Machine-learning estimates, not calculations

ML-predicted r2SCAN predicts that interstitially diffusing Ru in charge state +2 in zinc-blende ZnSe has a migration enthalpy of 1.08 eV.

ML-HSE06 gives a single B atom replacing Si as a nearest neighbour of a single Zn atom replacing C in 4H-SiC (remark: shallow levels aren't counted) a transition level above valence band (-2/-3) of 2.85 eV.

ML-predicted HSE06 gives the nearest-neighbour configuration of a single F interstitial and the Zn-on-Al substitution in α-Al2O3 (remark: shallow levels aren't counted) a transition level above valence band (+1/0) of 0.47 eV.

estimated HSE06 gives boron at an aluminum site next to strontium substituting for aluminum in rhombohedral LaAlO3 [R-3c] a binding energy (positive if they attract) (B_Al(+1) + Sr_Al(+1) → B_Al–Sr_Al(+2)) of 0.9 eV.

estimated HSE06 predicts that the nearest-neighbour pair of the Mn_i defect and a single Al atom replacing Si in diamond cubic Si [Fd-3m] has a binding energy (positive if they attract) (Fermi level at mid-gap) of 1.04 eV.

surrogate HSE06 predicts that an interstitial O atom as a nearest neighbour of a single Re atom replacing Hf in monoclinic HfO2 has an energy lowering upon pairing, Re_Hf(0) + O_i(-2) → Re_Hf–O_i(-2) of 0.23 eV.

ML-estimated HSE06 gives interstitial Be next to interstitial N in quartz (SiO2) [P3221] (remark: shallow levels aren't counted) a position of the +2/+1 level above the VBM of 0.4 eV.

surrogate HSE06 predicts that Se on P's site next to Ti on Ga's site in zinc-blende GaP [F-43m] (remark: shallow levels aren't counted) has an energy of the +1/0 transition above the valence band top of 1.31 eV.

ML-HSE06 gives P on Zr's site next to interstitial O in m-ZrO2 a binding energy (positive if they attract) (between neutral defects) of 2.28 eV.

ML-predicted HSE06 gives Sn at a site normally held by B in the first coordination shell of interstitial Cr in bulk hexagonal BN (remark: shallow levels aren't counted) a position of the +1/0 level above the VBM of 3.38 eV.

surrogate HSE06 predicts that interstitial N with one Mg atom in place of a host Hf atom as its nearest neighbour in HfZrO4 [Pc] (an ordered alloy) (remark: shallow levels aren't counted) has an energy of the +1/0 transition below the conduction band bottom of 3.75 eV.

surrogate HSE06 gives a nearest-neighbor pair of interstitial N and a Ga_Ti substitution in rutile TiO2 (remark: shallow levels aren't counted) a transition level above valence band (-1/-2) of 2.18 eV.

estimated r2SCAN predicts that Fe_Y with a neighbouring V_Y in charge state -3 in YOF (rhombohedral) has a long-range migration barrier of 2.78 eV.

ML-HSE06 gives Ge migration by the interstitial mechanism in ZnS [F-43m] (zinc-blende, charge +2) a migration barrier of 1.01 eV.

ML-HSE06 gives a nearest-neighbor pair of sodium on the zinc site and lanthanum substituting for zinc in InGaZnO4 [P2/m] (an ordered alloy) (remark: shallow levels aren't counted) a transition level above valence band (+1/0) of 0.18 eV.

estimated HSE06 predicts that the Al_Zn-C_O complex in zincite (ZnO) has a binding energy of the pair in charge state 0 of 0.72 eV.

ML-predicted HSE06 gives the La_Ge-Li_Ge complex in rutile GeO2 a binding energy associated with La_Ge(-1) + Li_Ge(-2) → La_Ge–Li_Ge(-3) of 0.25 eV.

surrogate HSE06 predicts that a complex of Si replacing a Ce atom and a V_O vacancy in ceria (CeO2) [Fm-3m] has an association energy for Si_Ce(0) + v_O(+1) → Si_Ce–v_O(+1) of 0.57 eV.

ML-predicted HSE06 gives the Si-on-C substitution as a nearest neighbour of N substituting for C in diamond (remark: shallow levels aren't counted) a 0/-1 ionization level above the VBM of 4.3 eV.

ML-estimated HSE06 gives Al at a Si site next to Ca replacing a Si atom in beta-Si3N4 (remark: shallow levels aren't counted) a ε(+1/0) − E_V of 0.32 eV.

ML-HSE06 gives Fe at an interstitial site as a nearest neighbour of an extra O atom between lattice sites in SiGe, ordered as zinc blende (the real alloy is random) a binding energy (positive if they attract) (Fe_i(+1) + O_i(0) → Fe_i–O_i(+1)) of 0.41 eV.

surrogate HSE06 predicts that Ca on Al's site next to Cd on Al's site in wurtzite AlN has a binding energy associated with Ca_Al(+1) + Cd_Al(0) → Ca_Al–Cd_Al(+1) of 0.26 eV.

ML-estimated HSE06 predicts that the Nb_Ca–V_Ca complex, q = +1 in CaF2 (fluorite-type) has a long-range migration barrier of 3.11 eV.

surrogate HSE06 gives substitutional Si on the Ga site and the Y_Ga substitutional defect side by side in wurtzite GaN a stabilization energy of the pair in Si_Ga(+1) + Y_Ga(0) → Si_Ga–Y_Ga(+1) of 0.14 eV.

ML-predicted HSE06 gives the F_S-Y_Mo complex in bulk 2H-MoS2 a binding energy evaluated at the valence band's top of 1.58 eV.

estimated r2SCAN predicts that the Sn_Ti-V_Ti pair in TiC (rock-salt) has a migration barrier of 5.29 eV.

estimated HSE06 gives the Li_Si-O_N pair in orthorhombic Si2N2O a pair binding energy (Li_Si(-1) + O_N(+1) → Li_Si–O_N(0)) of 2.54 eV.

ML-estimated HSE06 gives a complex of Cr at an interstitial site and an extra Cr atom between lattice sites at nearest-neighbour separation in zircon, ZrSiO4 a fixed-charge binding energy (q = -1) of 1.22 eV.

ML-predicted HSE06 gives a single I atom replacing As and interstitial Mn on neighbouring sites in zinc-blende GaAs a binding energy (positive if they attract) (I_As(+2) + Mn_i(0) + e⁻ → I_As–Mn_i(+1)) of 0.41 eV.

ML-r2SCAN gives the H interstitial with charge +1 in ZnTe [F-43m] (zinc-blende) a migration energy of 0.5 eV.

ML-estimated HSE06 predicts that Na on In's site next to interstitial Li in zinc-blende InP has an energy released by the reaction Na_In(-1) + Li_i(+1) → Na_In–Li_i(0) of 0.59 eV.

estimated r2SCAN predicts that F_Ti–V_Ti pair in TiSi2 (C54) has a kinetic barrier to long-range diffusion of 3.93 eV.